Machine-learning estimates, not calculations

wurtzite aluminum nitride (P6_3mc), Ca substituting for Al paired with Ba substituting for Al by estimated DFT-HSE06 (remark: shallow levels aren't counted) => charge-state transition level (-1/0) under the CBM 4.18 eV